Surrogate-model predictions

rutile SnO2, Ca on the Sn site paired with Ti in place of one Sn atom; ML-HSE06; binding energy (positive if they attract) (Ca_Sn(-1) + Ti_Sn(0) → Ca_Sn–Ti_Sn(-1)) 0.7 eV
silicon, complex of gold substituting for silicon and a copper interstitial; ML-HSE06; binding energy (positive if they attract) (Au_Si(-1) + Cu_i(+1) → Au_Si–Cu_i(0)) 0.87 eV
germanium, Cl replacing a Ge atom next to a Ni interstitial; estimated HSE06 (remark: shallow levels aren't counted); charge transition level (0/-1) below the conduction band minimum 0.11 eV
wurtzite AlN, Ta-on-Al substitution immediately neighbouring Zr at a site normally held by Al; estimated HSE06; binding energy (attraction positive) for Ta_Al(0) + Zr_Al(+1) → Ta_Al–Zr_Al(+1) 0.84 eV